Surrogate-model predictions

ordered Hf0.5Zr0.5O2 [Pc], potassium–nitrogen complex (K(Hf)–N(O)), chemically ordered alloy / estimated hybrid DFT (HSE06) / pairing energy (positive if bound) for K(Hf)^{3-} + N(O)^{-} -> (K(Hf)–N(O))^{4-}: -0.84 eV
beta-silicon carbide, beryllium–yttrium complex (Be(Si)–Y(Si)) / surrogate hybrid DFT (HSE06) / pairing energy (positive if bound) for Be(Si)^{-} + Y(Si)^{0} -> (Be(Si)–Y(Si))^{-}: 1.05 eV
monoclinic hafnium oxide, lutetium–silicon complex (Lu(Hf)–Si(O)) / ML-hybrid DFT (HSE06) / pairing energy (positive if bound) for Lu(Hf)^{-} + Si(O)^{2-} -> (Lu(Hf)–Si(O))^{3-}: -0.49 eV
GaAs (gallium arsenide), silicon–beryllium complex (Si(Ga)–Be(i)) / ML-hybrid DFT (HSE06) (remark: shallow levels aren't counted) / (3+/+) level's depth below the conduction band minimum: 0.86 eV
α-alumina [R-3c], rhenium–hydrogen complex (Re(Al)–H(i)) / estimated hybrid DFT (HSE06) / pairing energy (positive if bound) for neutral pair from neutral constituents: 2.08 eV
monoclinic ZrO2 [P21/c], Hf on Zr's site next to K on Zr's site / ML-hybrid DFT (HSE06) / pairing energy (positive if bound) for neutral pair from neutral constituents: 0.04 eV
alpha-quartz SiO2 [P3221], S on O's site next to Zn on Si's site / ML-estimated hybrid DFT (HSE06) / pairing energy (positive if bound) for S(O)^{+} + Zn(Si)^{+} -> (S(O)–Zn(Si))^{2+}: 5.92 eV
rhombohedral LaAlO3 [R-3c], Be on La's site next to Ca on La's site / ML-predicted hybrid DFT (HSE06) (remark: shallow levels aren't counted) / (-/2-) level relative to the valence band maximum: 0.84 eV
rutile tin dioxide [P4_2/mnm], lanthanum–manganese complex (La(Sn)–Mn(i)) / estimated hybrid DFT (HSE06) (remark: shallow levels aren't counted) / (+/0) level relative to the valence band maximum: 2.58 eV
diamond cubic Si [Fd-3m], interstitial Si next to interstitial vanadium (V, which isn't a vacancy) / estimated hybrid DFT (HSE06) / pairing energy (positive if bound) for neutral pair from neutral constituents: 2.46 eV
β-gallium oxide, selenium–strontium complex (Se(O)–Sr(Ga)) / ML-estimated hybrid DFT (HSE06) / pairing energy (positive if bound) for Se(O)^{2+} + Sr(Ga)^{-} -> (Se(O)–Sr(Ga))^{+}: 1.17 eV
α-quartz GeO2 [P3121], Ta on Ge's site next to Ti on Ge's site / ML-hybrid DFT (HSE06) / pairing energy (positive if bound) for neutral pair from neutral constituents: 0.23 eV